None of the values below was calculated or measured; each is a machine-learned estimate of what the named method would yield. Some random noise has been added.

Estimated HSE06 predicts the defect binding energy (pair and separate parts all uncharged, positive means bound) for substitutional Bi on the Ge site paired with the W_Si substitutional defect at nearest-neighbour distance in SiGe, ordered as zinc blende (the real alloy is random) to be about 1.1 eV.
The estimated HSE06 prediction for the neutral-pair binding energy of the W interstitial and a substitutional Se atom on neighbouring sites in germanium is 1.5 eV.
The interstitial binding energy (relative to the existing neutral cluster and a distant neutral interstitial, positive if bound) for the dopant-decorated vacancy B3V in Ge (Fd-3m) with an extra Cu atom between lattice sites attached, according to estimated HSE06, is 3.11 eV.
Estimated overall cluster binding energy (all species neutral, positive when more stable than the fully separated parts) for the vacancy-dopant cluster P3BV in silicon (estimated HSE06): 5.91 eV.
If estimated HSE06 is used for the 1NN complex of an interstitial C atom with Hf occupying one Si site in Si (remark: all defects neutral), the resulting defect-defect binding energy is 2.1 eV.
The predicted pair binding energy (energy of the isolated neutral defects minus that of the neutral pair) for Se on the Ge sublattice and Pt occupying one Ge site in adjacent positions in the SiGe, ordered as zinc blende (the real alloy is random) lattice, using estimated HSE06, is 1.80 eV.
Turning to Sc on the Ge sublattice in the first coordination shell of Sr on the Si sublattice in SiGe, the estimated HSE06 pair dissociation energy (energy needed to split the neutral pair into isolated neutral defects) amounts to about 2.87 eV.
This section concerns SiGe, ordered as zinc blende (the real alloy is random) with Bi on the Ge sublattice sitting right next to one Ag atom in place of a host Ge atom, whose association energy (energy released on pairing, with all species neutral) in estimated HSE06 is 0.90 eV.
The estimated HSE06 defect-pair binding energy (all species neutral, positive for attraction) for an extra Ta atom between lattice sites and substitutional Nb on the Ge site on neighbouring sites in SiGe (F-43m) is 1.63 eV.
Using estimated HSE06, we find that the pair binding energy (neutral charge states, negative if unbound) for the 1NN complex of an interstitial Sc atom with a single Ge atom replacing Si in Si is 0.0 eV.
The estimated HSE06 result for the binding energy (cost of moving the two defects far apart, all species neutral) of the Mn-on-Ge substitution adjacent to substitutional Sn on the Ge site in Ge is 0.4 eV.
Method: estimated HSE06; property: overall cluster binding energy (all species neutral, positive when more stable than the fully separated parts); structure: a vacancy with three Bi and one S on neighbouring lattice sites in Si (Fd-3m); value: 8.1 eV.
For an interstitial B atom trapped by the vacancy-centred Al3V cluster in germanium, the interstitial detachment energy (cost of moving the added interstitial far from the cluster, all species neutral) at the estimated HSE06 level of theory is 4.50 eV.
Method: estimated HSE06; property: trapping energy (energy released when the neutral cluster binds one more neutral interstitial); structure: the defect in Si made by adding the Na_i defect to a vacancy with four In on neighbouring lattice sites; value: 0.96 eV.
The short answer is that the estimated HSE06 pairwise binding energy for In at a site normally held by Ge with F occupying one Ge site as its nearest neighbour in germanium (remark: all defects neutral) is 1.5 eV.
